formula	theory	remark	predicted Tauc gap [eV]
amorphous Al66P27Si7 oxide	ML-r2SCAN with HSE06's shift	a learned potential made the glass; this method failed a lab check	6.52
amorphous Al95Ge5 oxide	ML-r2SCAN with HSE06's shift	a learned potential made the glass; this method failed a lab check	5.17
amorphous Ta₀.₇₈Zn₀.₂₂O₂.₁₇	ML-r2SCAN with HSE06's shift	a learned potential made the glass; this method failed a lab check	4.70
amorphous Ge₄₃Se₂₂Te₃₅	ML-r2SCAN with HSE06's shift	a learned potential made the glass; this method failed a lab check	0.56
amorphous B₀.₉₆Si₀.₀₄O₁.₅₂	ML-r2SCAN with HSE06's shift	a learned potential made the glass; this method failed a lab check	8.03
amorphous Al60Si40 oxynitride with 45% N	ML-r2SCAN with HSE06's shift	a learned potential made the glass; this method failed a lab check	4.94
amorphous ZrO₂-Ta₂O₅-BaO-Bi₂O₃ (13.5 mol% BaO, 9 mol% Ta₂O₅ and 3.4 mol% Bi₂O₃, balance ZrO₂)	ML-r2SCAN with HSE06's shift	a learned potential made the glass; this method failed a lab check	4.76
amorphous Ge₀.₇₂Zr₀.₁₅Ti₀.₁₃O₂	ML-r2SCAN with HSE06's shift	a learned potential made the glass; this method failed a lab check	4.87
amorphous Al₂O₃-HfO₂ (46.2 mol% HfO₂, balance Al₂O₃)	ML-r2SCAN with HSE06's shift	a learned potential made the glass; this method failed a lab check	5.87
amorphous Ti33Si32La21Hf14 oxide	ML-r2SCAN with HSE06's shift	a learned potential made the glass; this method failed a lab check	4.50
amorphous Ag₂₄Ga₁₂Se₃₁Te₃₃	ML-r2SCAN with HSE06's shift	a learned potential made the glass; this method failed a lab check	0.56
amorphous Ge₁₁Se₅₇Te₃₂	ML-r2SCAN with HSE06's shift	a learned potential made the glass; this method failed a lab check	1.00
amorphous P₂O₅-MgO-SiO₂ (31.5 mol% MgO and 11 mol% SiO₂, balance P₂O₅)	ML-r2SCAN with HSE06's shift	a learned potential made the glass; this method failed a lab check	7.45
amorphous As₁₄Te₆₄Zn₂₂	ML-r2SCAN with HSE06's shift	a learned potential made the glass; this method failed a lab check	0.79
amorphous SiO₂-La₂O₃-SrO (23.5 mol% La₂O₃ and 4.9 mol% SrO, balance SiO₂)	ML-r2SCAN with HSE06's shift	a learned potential made the glass; this method failed a lab check	6.43
amorphous La₂O₃-ZrO₂-ZnO (39.9 mol% La₂O₃ and 19.6 mol% ZnO, balance ZrO₂)	ML-r2SCAN with HSE06's shift	a learned potential made the glass; this method failed a lab check	5.01